Machine-learning estimates, not calculations

When the Ba_Zr-W_Zr complex in monoclinic ZrO2 is calculated with estimated HSE06 (remark: shallow levels aren't counted), the thermodynamic charge transition level (+2/0) from the valence band is 1.11 eV.
We ran surrogate HSE06 on an interstitial N atom as a nearest neighbour of one Zr atom in place of a host Si atom in 4H-SiC (remark: shallow levels aren't counted) and found that its transition level for +1/0 relative to the VBM is 0.93 eV.
When the Mg-on-Al substitution and Ag at a site normally held by Al side by side in wurtzite AlN is calculated with ML-HSE06 (remark: shallow levels aren't counted), the 0/-1 thermodynamic level (from VBM) is 0.87 eV.
When Na on Mg's site next to S on O's site in MgO (space group Fm-3m) is calculated with ML-HSE06 (remark: shallow levels aren't counted), the transition level above valence band (+5/+3) is 0.01 eV.
We ran surrogate HSE06 on the Ga vacancy adjacent to In substituting for Ga in wurtzite GaN (remark: shallow levels aren't counted) and found that its (0/-1) level measured from the valence band maximum is 1.39 eV.
We ran estimated HSE06 on substitutional Al on the Ge sublattice paired with Zr substituting for Ge in quartz-type GeO2 (remark: shallow levels aren't counted) and found that its thermodynamic 0/-1 level above the valence band is 1.73 eV.
We ran surrogate HSE06 on a complex of Zn at a Mo site and an extra, interstitial Cr atom in bulk 2H-MoS2 (remark: shallow levels aren't counted) and found that its 0/-1 thermodynamic level (from VBM) is 0.57 eV.
When the nearest-neighbour configuration of Cd at a site normally held by Hf and S occupying one O site in monoclinic HfO2 is calculated with estimated HSE06 (remark: shallow levels aren't counted), the ε(+6/+4) − E_V is 0.4 eV.
We ran surrogate HSE06 on Zr in place of one La atom beside N replacing an O atom in rhombohedral LaAlO3 (remark: shallow levels aren't counted) and found that its +2/+1 charge-state transition energy above the VBM is 1.37 eV.
When Fe on the Si site paired with substitutional Te on the N sublattice in β-Si3N4 is calculated with estimated HSE06 (remark: shallow levels aren't counted), the ε(+3/+1) − E_V is 0.21 eV.
We ran ML-estimated HSE06 on the Na_Hf substitutional defect in the first coordination shell of N on the O sublattice in HfZrO4 (space group Pc) (an ordered alloy) (remark: shallow levels aren't counted) and found that its ε(+1/0) above the valence band maximum is 2.05 eV.
We ran surrogate HSE06 on the F-on-Te substitution and the Te monovacancy side by side in sphalerite ZnTe (remark: shallow levels aren't counted) and found that its +1/-1 level, VBM-referenced is 1.58 eV.